Properties predicted by machine learning for materials that may not exist (not calculations).

cubic K2Sr3Al2F14 (I213, No. 199) by ML-DFT-r2SCAN → highest longitudinal phonon frequency at gamma 667 cm-1
tetragonal lutetium fluoride (I-42d, No. 122) by ML-DFT-r2SCAN → highest longitudinal phonon frequency at gamma 524 cm-1
trigonal BaSr(CO3)2 (P321, No. 150) by ML-DFT-r2SCAN → highest longitudinal phonon frequency at gamma 1552 cm-1
orthorhombic K3LaAs2 (Ibam, No. 72) by ML-DFT-r2SCAN → highest longitudinal phonon frequency at gamma 197 cm-1
orthorhombic SrGeOF4 (Pbcm, No. 57) by ML-DFT-r2SCAN → highest longitudinal phonon frequency at gamma 821 cm-1
orthorhombic CsLa2AgSe4 (Cmcm, No. 63) by ML-r2SCAN+rVV10 → highest longitudinal phonon frequency at gamma 202 cm-1
BeAs2N4 (R-3) by ML-DFT-r2SCAN → highest longitudinal phonon frequency at gamma 1037 cm-1
monoclinic CuGe3Sb8O24 (Pm, No. 6) by ML-DFT-r2SCAN → highest longitudinal phonon frequency at gamma 859 cm-1
La2NiPtO6 (R-3) by ML-DFT-r2SCAN → highest longitudinal phonon frequency at gamma 670 cm-1
orthorhombic cesium europium chloride (Pnma, No. 62) by ML-r2SCAN+rVV10 → highest longitudinal phonon frequency at gamma 248 cm-1
Mn2HfS4 (P4122) by ML-DFT-r2SCAN → highest longitudinal phonon frequency at gamma 360 cm-1
tetragonal Sr2Y3N3H4 (I4/mmm, No. 139) by ML-DFT-r2SCAN → highest longitudinal phonon frequency at gamma 1164 cm-1